Properties predicted by machine learning for known or invented materials (not simulated directly).

Calculations on melt-quenched amorphous Zr0.47Ge0.35La0.18O1.91 with ML-r2SCAN+rVV10 (remark: a learned potential made the glass) yield a formation energy E_f of -3.02 eV/atom.
With ML-r2SCAN meta-GGA, we obtain for Hf3Re on amorphous Al2O3 (remark: a learned potential made the glass) an unrelaxed work of adhesion of 3.59 J/m².
Calculations on monolayer WSi2N4 in contact with Au(110) with ML-r2SCAN+rVV10 with HSE06 band edges (remark: this method failed a lab check) yield a Schottky barrier Φn of 1.26 eV.
With ML-r2SCAN+rVV10 with HSE06 band edges, we obtain for Mg_Zn in tetragonal Cu2 Si1 Te4 Zn1 (I-42m) (in the growth that favours it most) (remark: further charges may be stable) a defect formation energy E^f for a mid-gap Fermi level of 0.10 eV.
Calculations on a tetragonal Ca1 La3 Pt1 Sc1 Zn4(100) slab (P4_2/n) with ML-r2SCAN meta-GGA yield a surface energy γ of 0.98 J/m².
With ML-r2SCAN meta-GGA, we obtain for Al alloyed with Au (T = 400 K) a GB segregation free energy of -0.47 eV.
With ML-r2SCAN meta-GGA, we obtain for a trigonal C2 Fe2 V1(11-1) slab (P-3m1) a WF of 4.15 eV.
With ML-r2SCAN+rVV10, we obtain for a film of Rh(001) on N-ended Ta2N(11−21) (remark: this method failed a lab check) an interfacial cleavage energy of 3.79 J/m².
Calculations on Nb_Hf in orthorhombic Hf2 Mg1 O5 (Cmcm) with ML-DD-RSH-CAM (remark: further charges may be stable) yield a charge-state transition level (0/-) referenced to the VBM of 6.27 eV.
With ML-HSE06 hybrid DFT, we obtain for a trigonal As3 Bi3 Mo4 Te8(11-21) slab (P3) (from the bulk band edges) a valence band maximum below the vacuum level of 4.94 eV.
With ML-HSE06 hybrid DFT, we obtain for orthorhombic Al2TiO5 (aluminum titanate) (Pnna) an ion-clamped dielectric constant of 3.69.
Calculations on the (100) face of cubic MoN2 (molybdenum dinitride) (Fd-3m) with ML-r2SCAN meta-GGA yield a valence band maximum below the vacuum level of 5.85 eV.
With ML-r2SCAN+rVV10, we obtain for monolayer WS2 on Rh(110) a rigid work of separation of 1.67 J/m².
With ML-r2SCAN meta-GGA, we obtain for a triclinic Ag2 O8 Pd1 Se2(010) slab (P-1) (from the bulk band edges) a valence band maximum below the vacuum level of 6.82 eV.
Calculations on Ba5Ra8Ga9N9O13 (P1) with ML-r2SCAN meta-GGA yield an ion-clamped dielectric constant (r²SCAN) of 4.83.
With ML-r2SCAN meta-GGA, we obtain for TiNi3/SiGe(110) an interface energy of 0.67 J/m².